# Estimates from a network trained on simulations for possibly hypothetical materials

[ML-r²SCAN+rVV10 with HSE06 band edges] Pb (001) on top of MgF2 (110): φBn = 2.34 eV
[ML-r²SCAN+rVV10 with HSE06 band edges] CuPd (110) on top of LaOCl (001): φBn = 1.97 eV
[ML-r²SCAN+rVV10 with HSE06 band edges] Cu (111) on top of Li2CO3 (001): φBn = 4.13 eV
[ML-r²SCAN+rVV10 with HSE06 band edges] NiAl (110) on top of LiNbO3 (11−20): φBn = 0.75 eV
[ML-r²SCAN+rVV10 with HSE06 band edges] K(110) on LiNbO3(11−20) (lithium niobate structure): φBn = 0.27 eV
[ML-r²SCAN+rVV10 with HSE06 band edges] Cu(001) on Li2O(111) (antifluorite structure): φBn = 4.61 eV
[ML-r²SCAN+rVV10 with HSE06 band edges] Ir (001) on top of BaWO4 (001): φBn = 2.52 eV
[ML-r²SCAN+rVV10 with HSE06 band edges] Cu (001) on top of KBr (001): φBn = 2.13 eV